Compound & Space group & Functional & Elastic tensor component C$_{13}$ [GPa] \\
\hline
C$_{12}$H$_{16}$Cl$_{2}$CuN$_{4}$O$_{8}$ & P-1 & ML-r²SCAN+rVV10 & 13 \\
W$_{3}$N$_{2}$ & R-3c & ML-DFT (r2SCAN) & 230 \\